# Values estimated by a neural network for known or invented materials (not simulated directly)

crystal & space group & system & theory & VBM depth below vacuum [eV] \\
\hline
GdSF & #129 & (111)-oriented surface, from the bulk band edges & ML-HSE06 & 5.86 \\
CuScTi$_4$O$_{10}$ & #12 & (20$\bar{1}$)-oriented surface, from the bulk band edges & ML-r2SCAN+U+rVV10 & 5.67 \\
Pb$_2$H$_6$K$_3$O$_8$P & #2 & (010)-oriented surface, from the bulk band edges & ML-HSE06 & 5.25 \\
Cd$_2$ZnSi$_2$O$_7$ & #113 & (110)-oriented surface, from the bulk band edges & ML-r2SCAN & 7.29 \\
CaWF$_6$ & #148 & (11$\bar{2}$0)-oriented surface, from the bulk band edges & ML-r2SCAN & 6.22 \\
CuCd2GaS4 & I-42m & (001) surface, from the bulk band edges & ML-HSE06 & 5.31 \\
Cs$_3$RbPtTe & #31 & (210)-oriented surface, from the bulk band edges & ML-r2SCAN & 2.89 \\
NaCr$_3$S$_5$ & #12 & (31$\bar{2}$)-oriented surface, from the bulk band edges & ML-r2SCAN & 5.44 \\
Ba$_4$Cd$_8$P$_6$O$_3$ & #14 & (010)-oriented surface, from the bulk band edges & ML-r2SCAN & 3.81 \\
EuScTiO$_5$ & #63 & (001)-oriented surface, from the bulk band edges & ML-r2SCAN+U & 5.33 \\
YTaO$_4$ & #15 & (010)-oriented surface, from the bulk band edges & ML-HSE06 & 8.58 \\
CaAl$_2$Ge$_2$Se$_8$ & #147 & (0001)-oriented surface, from the bulk band edges & ML-HSE06 & 6.58 \\
LiSrInS3 & Pnma & (001) surface, from the bulk band edges & ML-HSE06 & 6.05 \\
Co$_8$Te$_7$MoPt$_7$SeO$_{48}$ & #143 & (0001)-oriented surface, from the bulk band edges & ML-r2SCAN & 7.26 \\
CaMg$_3$CN$_4$ & #88 & (001)-oriented surface, from the bulk band edges & ML-HSE06 & 3.89 \\
ZnSO4 & C2/c & (11-1) surface, from the bulk band edges & ML-r2SCAN & 8.56 \\
Bi2Sn2O7 & C2/m & (010) surface, from the bulk band edges & ML-r2SCAN & 5.65 \\
Sb$_2$CO$_3$ & #2 & (1$\bar{1}$1)-oriented surface, from the bulk band edges & ML-r2SCAN+rVV10 & 5.50 \\
Ag$_2$SiSe$_2$S & #36 & (110)-oriented surface, from the bulk band edges & ML-r2SCAN+rVV10 & 5.69 \\
CsK$_4$Li$_3$Rh$_4$F$_{20}$ & #7 & (110)-oriented surface, from the bulk band edges & ML-r2SCAN & 5.43 \\
Al2V2Cd5Si3O19 & Pmma & (311) surface, from the bulk band edges & ML-r2SCAN & 7.30 \\
Li$_2$CuScO$_4$ & #119 & (112)-oriented surface, from the bulk band edges & ML-r2SCAN & 5.77 \\
YSF & R-3m & (01-12) surface, from the bulk band edges & ML-r2SCAN & 6.42 \\
BaCaSi & #62 & (120)-oriented surface, from the bulk band edges & ML-HSE06 & 2.60 \\